Values estimated by a neural network for materials that may not exist.

- Mn3Al3Ge4Rh7 (#215): ML-r2SCAN meta-GGA predicted band gap 0.00 eV